Machine-learning estimates, not calculations

surrogate r2SCAN+rVV10 predicts that R-3m Ge4As2Te7(0001) on P63/mmc GaS(0001) has an ideal work of separation (W_sep) of 0.2 J/m2.
surrogate r2SCAN+rVV10 predicts that Fddd TiSi2(111) on C2/c ZrMo2O8(001) (remark: this method failed a lab check: work of separation) has an ideal work of separation (W_sep) of 0.9 J/m2.